Estimates for ideal, clean interfaces

rhombohedral NaYS2 (10-14) on orthorhombic Ag2SO4 (011) by ML-predicted r2SCAN+rVV10 -> work per unit area to separate the interface into two free surfaces 1.05 J m-2